- Ca₂Al₃Ge(10-17) (space group R-3m): ML-r2SCAN electron work function 3.2 eV
- Ti₀.₈B₀.₂O₁.₉ on InGaP₂: ML-r²SCAN with hybrid band edges (remark: a learned potential made the glass; this method failed a lab check) electron barrier from InGaP₂ into Ti₀.₈B₀.₂O₁.₉ 0.8 eV
- MnNiSb (space group F-43m): ML-r²SCAN, quasi-harmonic to first order direction-averaged linear expansion coefficient αL(300 K) computed with the r2SCAN functional 12 10⁻⁶/K
- ordered Cs₀.₅Rb₀.₅TlCl₂ (space group P2/m): ML-HSE06 predicted band gap 4.4 eV